Estimated by a model fitted to DFT

[ML-r2SCAN+rVV10] Cu3Au(111) deposited on MoSi-terminated Mo3Si(001) (remark: this method has passed no lab check, and failed one on pairs that react): work of separation = 3.47 J/m²